Machine-learned estimates follow: all values approximate what the named method would give, and none is a calculation or measurement. Some random noise has been added.

System: V_O-W_i in cubic Sc2O3; functional: estimated DFT-HSE06; binding energy E_b for neutral pair from neutral constituents (> 0 is attractive): about 1.51 eV.
The value we adopt for the estimated DFT-HSE06 E_bind (energy released on pairing) for neutral defects of a S–Au defect pair (S_{N}–Auᵢ) in boron nitride (BN) (F4̄3m, cubic) is 3.2 eV.
For a system consisting of indium(101) deposited over 1.3e15 atoms/cm² of H on baddeleyite-type zirconia(111) (remark: not checked against measurements), the estimated DFT-r2SCAN relaxed work of separation (impurity left on the energetically preferred surface) is about 0.0 J m-2.
In the case of a pair made of a Si-for-O substitution and a Cl-for-O substitution in hexagonal lanthanum oxide (P-3m1), the binding energy (positive if they attract) (between neutral defects) from estimated DFT-HSE06 is 1.1 eV.
The short answer is that the estimated DFT-HSE06 complex binding energy (neutral defects, positive if bound) for the Zn–Ru complex (Zn_i–Ru_Ge) in diamond-cubic Ge is about 1.3 eV.
Based on estimated r²SCAN+rVV10, the relaxed work of adhesion for the indium(101)-on-Sr-terminated SrVO3(001) interface carrying Si at 2.7 atoms per nm² (remark: this method has passed no lab check, and failed one on pairs that react) is estimated at about 0.9 J m-2.
